ML estimates for possibly hypothetical materials (not first-principles results).

crystal; space group; system; theory; migration barrier [eV]
AlDy3NiS7; P-1; Al diffusion via vacancies, ion charge: 2, path: the easiest; ML-r²SCAN+rVV10 on a learned potential's paths; 1.50
C7H5Cl3O; P21/c; interstitial Cl diffusion, ion charge: 2, path: the easiest; ML-HSE06 on a learned potential's paths; 0.58
HfLa3O7; Cmcm; La diffusion via vacancies, ion charge: 3, path: the easiest; ML-HSE06 on a learned potential's paths; 1.70
ordered Mg0.25Zn0.75Te; P-43m; interstitial Mg diffusion, ion charge: 2, path: the easiest; ML-r²SCAN+rVV10 on a learned potential's paths; 0.58
In2O5P; P-1; interstitial In diffusion, ion charge: 3, path: the easiest; ML-r²SCAN on a learned potential's paths; 0.68
Hf2Ti7Ni2Au2O21; R-3; O migration by the vacancy mechanism, charge: -2, path: the easiest; ML-r²SCAN on a learned potential's paths; 0.86
Bi4MnS7; P-3m1; S migration by the vacancy mechanism, charge: -2, path: the easiest; ML-r²SCAN on a learned potential's paths; 0.94
calcium ferrite (CaFe2O4); -; O diffusion via vacancies, ion charge: -2, path: the easiest; ML-HSE06 on a learned potential's paths; 0.79
AlVO4; Cmcm; Al migration by the vacancy mechanism, charge: 3, path: the easiest; ML-r²SCAN on a learned potential's paths; 1.93
ZnSe; F-43m; Zn migration by the interstitial mechanism, charge: 2, path: the easiest; ML-HSE06 on a learned potential's paths; 0.58
CuNaSe; P63/mmc; Na diffusion via vacancies, ion charge: 1, path: the easiest; ML-HSE06 on a learned potential's paths; 0.48
Ge6SbSc2Te12Y; Fdd2; Y diffusion via vacancies, ion charge: 1, path: the easiest; ML-r²SCAN on a learned potential's paths; 1.95
NO3Zr8; P2/m; O diffusion via vacancies, path: the easiest; ML-r²SCAN on a learned potential's paths; 2.22
Mo6O13Sr2; C2/m; interstitial Sr diffusion, ion charge: 2, path: the easiest; ML-r²SCAN+U on a learned potential's paths; 1.62
CdS; F-43m; Cd diffusion via vacancies, ion charge: 2, path: the easiest; ML-r²SCAN+rVV10 on a learned potential's paths; 0.88
In7Pd8Zr; Pm-3m; In diffusion via vacancies, path: the easiest; ML-r²SCAN on a learned potential's paths; 0.67
OSr; Fm-3m; O diffusion via vacancies, ion charge: -2, path: the easiest; ML-r²SCAN on a learned potential's paths; 1.65
O3Si8Y10; P6/mmm; O diffusion via vacancies, path: the easiest; ML-r²SCAN on a learned potential's paths; 2.31
C7H11N3O4; P21; N diffusion via vacancies, ion charge: 2, path: the easiest; ML-r²SCAN on a learned potential's paths; 1.11
Mg3CdSe4; P-43m; Mg migration by the interstitial mechanism, charge: 2, path: the easiest; ML-HSE06 on a learned potential's paths; 0.96
C4V3Zr; I4/mmm; C diffusion via vacancies, path: the easiest; ML-r²SCAN on a learned potential's paths; 2.19
Cl3KRbTl; P21/m; interstitial Cl diffusion, ion charge: -1, path: the easiest; ML-r²SCAN+rVV10 on a learned potential's paths; 0.34
B6CrSe18Sr6Tm; R-3; Sr diffusion via vacancies, ion charge: 2, path: the easiest; ML-r²SCAN+U on a learned potential's paths; 1.13
Br4LiPbRb; I4/m; Li diffusion via vacancies, ion charge: 1, path: the easiest; ML-HSE06 on a learned potential's paths; 0.41